Predictions of a model fitted to DFT for possibly hypothetical materials (not first-principles results)

ML-r2SCAN+rVV10 predicts that the CoAl(110)–ZnGa2O4(001) (spinel structure) interface has an equilibrium interface separation deq of 1.52 Å. ML-r2SCAN+rVV10 gives the CuPd(110)–NaF(001) (rock salt structure) interface an equilibrium interface separation deq of 2.60 Å. ML-r2SCAN+rVV10 gives the TiN(001)–WO2(111) (tugarinovite structure) interface an equilibrium interface separation deq of 1.96 Å. ML-r2SCAN+rVV10 predicts that TiN(001) on CaMoO4(001) (scheelite structure) has an equilibrium interface separation deq of 2.10 Å. ML-r2SCAN+rVV10 gives the La(111)–TaSi2(0001) (C40 structure) interface an equilibrium interface separation deq of 2.47 Å. ML-r2SCAN+rVV10 predicts that the Re(0001)–La2O3(0001) (A-type sesquioxide structure) interface has an equilibrium interface separation deq of 1.81 Å. ML-r2SCAN+rVV10 predicts that the RuAl(110)–OsO2(101) (rutile structure) interface has an equilibrium interface separation deq of 1.42 Å. ML-r2SCAN+rVV10 predicts that the TiN(001)–Ti-terminated Ti2AlC(0001) (211 MAX structure) interface has an equilibrium interface separation deq of 2.14 Å. ML-r2SCAN+rVV10 gives the Fe(110)–CaZrO3(001) (orthorhombic perovskite structure) interface an equilibrium interface separation deq of 1.51 Å. ML-r2SCAN+rVV10 gives the Sn(100)–VN(001) (rock salt structure) interface an equilibrium interface separation deq of 2.72 Å. ML-r2SCAN+rVV10 gives the Pd(001)–BaO-terminated BaZrO3(001) (cubic perovskite structure) interface an equilibrium interface separation deq of 2.43 Å. ML-r2SCAN+rVV10 gives the Ta(110)–BiOCl(001) (matlockite structure) interface an equilibrium interface separation deq of 2.08 Å.